# Estimates from a network trained on simulations for real and hypothetical materials (not calculations)

Crystal	Symmetry	Case	Theory	Result
SbPO4 (antimony phosphate)	P2_1/m	-	ML-DFT (r2SCAN)	r2SCAN electronic dielectric constant 3.48
Si2N2O(010)–TiN(001) interface	-	-	ML-r2SCAN+rVV10 with HSE06 band edges	barrier height ΦBn 3.71 eV
Ca10(AsO4)6Se	P-3	Ca–As antisite pair, charge: 0	ML-DFT (r2SCAN)	antisite pair formation energy (nearby sites) 4.84 eV
NaAlHf2AuB5	P-3m1	(0001) slab	ML-DFT (r2SCAN)	E_vac − EF 2.99 eV